Ni3Pt4 (Immm) | ML-DFT-r2SCAN | predicted Eg^SOC 0.00 eV
hexagonal Ru3ScSi2 (P6/mmm, no. 191) | ML-DFT-r2SCAN | Poisson coefficient 0.315
NbScPTe (R3m) | ML-DFT-r2SCAN | reflectance at a wavelength of 633 nm 41.1 %
VNiSi2 (P21) | ML-DFT-r2SCAN | abs((N_↑ − N_↓)/(N_↑ + N_↓)) at EF 3.2 %
interface of GaAsSb (87.5% Sb) with In0.1875Al0.8125As0.25Sb0.75, strained to GaSb (001) | ML-HSE06+SOC | predicted band gap Eg of In0.1875Al0.8125As0.25Sb0.75 1.46 eV
orthorhombic Pb3Zn7ScK6FrS15 (Cmcm, no. 63) | ML-r2SCAN+rVV10 shifted to the HSE06 gap | η_max of an ideal 0.5 μm thick solar cell (direct transitions only) 2.2 %
In0.4375Al0.1875Ga0.375As/In0.3125Al0.25Ga0.4375As on InP(001) | ML-HSE06+SOC | predicted band gap Eg of In0.3125Al0.25Ga0.4375As 1.03 eV
MnNi5Pd12 (Cmmm) | ML-DFT-r2SCAN | (ρλ)_max (worst transport axis) 11.8 ×10⁻¹⁶ Ω m²
triclinic Ga3In2Al3P8 (P1, no. 1), at 300 K | ML-DFT-r2SCAN | lattice thermal conductivity 26.6 W m⁻¹ K⁻¹
monoclinic ULiI4Br2 (C2/m, no. 12) | ML-r2SCAN+rVV10 shifted to the HSE06 gap | 589 nm refractive index 2.58
Pt3In4 (R-3m) | ML-DFT-r2SCAN | ρλ along the most favorable axis 10.1 ×10⁻¹⁶ Ω m²
Y4Sb3NO11F10 (P21) | ML-DFT-r2SCAN | elastic stiffness constant C13 43 GPa
EuV2Pt4O13 (P42/mnm) | ML-DFT-r2SCAN | largest atomic magnetic moment 6.5 μB
trigonal ZnMn8Ta3 (P3m1, no. 156) | ML-DFT-r2SCAN | rms electron group velocity at EF 1.22 ×10⁵ m/s
Yb4Cu4Si7Ge (P-1) | ML-DFT-r2SCAN | reflectance at a wavelength of 450 nm 48.3 %
orthorhombic Ag2Se (Ama2, no. 40) | ML-DFT-r2SCAN | me*[001] 0.191 m_0
ScSb3O6 (P21) | ML-DFT-r2SCAN | band gap Eg neglecting spin-orbit coupling (r2SCAN) 2.69 eV
Hf4Rh3Cr16 (P4/mmm) | ML-DFT-r2SCAN | incompressibility K 110 GPa
monoclinic SnBi4S7 (P21/m, no. 11) | ML-r2SCAN+rVV10 shifted to the HSE06 gap | energy at which direct absorption first reaches 10 per micrometre 2.24 eV
rhombohedral Ni2MgTeO6 (R3, no. 146) | ML-r2SCAN+U | magnetic transition temperature (MFA) 51 K
tetragonal Ga3PtLa (I4mm, no. 107) | ML-DFT-r2SCAN | mean atomic volume 20.0 Å³ per atom
orthorhombic AuPdLaSn (Amm2, no. 38) | ML-DFT-r2SCAN | Im ε_inter at ħω = 0.5 eV 51
tetragonal Au6Zn22Ca6Sr (P-4m2, no. 115) | ML-DFT-r2SCAN | reflectance R(λ_dip) 62.4 %
rhombohedral Ti3Sc2Cl6F4 (R-3, no. 148) | ML-r2SCAN+rVV10 | me*[001] 8.8 m_0
(001) triclinic In2K3Cs3S6 surface (P1, no. 1), from the bulk band edges | ML-r2SCAN+rVV10 | conduction band minimum below the vacuum level 1.22 eV
monoclinic Os2BaO8 (C2/m, no. 12), neutral vacancy on the O sublattice (V_O), O-rich | ML-DFT-r2SCAN | formation energy without structural relaxation 2.57 eV
tetragonal In2PoS4 (I4/m, no. 87) | ML-r2SCAN+rVV10 | average sound speed v_avg 2.04 km s⁻¹
LaMn4Al4 (I4/m) | ML-DFT-r2SCAN | unscreened Drude plasma energy 2.24 eV
LaCuSe2 (Pnma) | ML-r2SCAN+rVV10 shifted to the HSE06 gap | predicted absorption onset energy minus bandgap 0.265 eV
AgGaH2Br2 (P1) | ML-r2SCAN+SOC | conduction-band spin-splitting coefficient α 0.1136 eV Å
orthorhombic In4MgS7 (Pmn21, no. 31) | ML-DFT-r2SCAN | predicted band-gap deformation potential dE_g/d ln V 0.41 eV
orthorhombic IrSc8LuO8 (Imm2, no. 44) | ML-DFT-r2SCAN | cohesion energy calculated with SO coupling 6.69 eV per atom